Surrogate-model predictions

| Formula | System | Method | Binding energy of the complex for C(Ge)^0 + P(Ge)^+ -> (C(Ge)-P(Ge))^+ (energy released on pairing) [eV] |
|---|---|---|---|
| zinc-blende Si0.5Ge0.5 | complex formed by C substituting for Ge and P substituting for Ge, ordered alloy | ML-predicted HSE06 hybrid DFT | -0.13 |